crystal & symmetry & system & method & remark & result \\
\hline
BaGa2Ge2O8 & P21/c & Co on Ga's site, in the growth that favours it most & ML-r²SCAN with HSE06 band edges & further charges may be stable & defect formation energy E^f for a mid-gap Fermi level 0.71 eV \\
magnesium metavanadate & C2/m & Si substituting for vanadium & an ML model of the study of a defect (r²SCAN, against HSE06's band edges) & further charges may be stable & defect formation enthalpy at mid-gap E$_{F}$ under the growth conditions most favourable to the defect 2.17 eV \\
K$_{2}$ZnGeSe$_{4}$ & I-4 & antisite Zn on the Ge sublattice, in the growth limit that most favours this defect & ML-r²SCAN+rVV10 with HSE06 band edges & further charges may be stable & defect formation energy E^f for a mid-gap Fermi level 0.93 eV \\
magnesium metasilicate & C2/c & B interstitial & an ML model of the study of a defect (r²SCAN, against HSE06's band edges) & further charges may be stable & defect formation enthalpy at mid-gap E$_{F}$ under the growth conditions most favourable to the defect 3.57 eV \\